Machine-learning estimates, not calculations

monoclinic ZrO2, Fe_Zr-Sc_Zr complex
functional: surrogate HSE06
complex binding energy with E_F at the host's own trapped hole's level: 0.24 eV

zinc-blende CdTe (F-43m), Mo_Cd substitution next to phosphorus at a cadmium site
functional: ML-estimated HSE06
binding energy (positive if they attract) (Mo_Cd(0) + P_Cd(+1) → Mo_Cd–P_Cd(+1)): 0.2 eV